Compound, Space group, Theory, Result
Hf3NiAl8, No. 12, ML-r2SCAN meta-GGA, v_l 5.82 km s⁻¹
TiF2Br3, No. 96, ML-r2SCAN+U+rVV10, hole effective mass m_h* in the (001) plane 4.3 m_0
Sr2La2Al14Sn, No. 117, ML-r2SCAN meta-GGA, magnetic moment 0.000 Bohr magnetons per atom
CaZr(SO4)3, R3c, ML-r2SCAN meta-GGA, ε_ion 4.58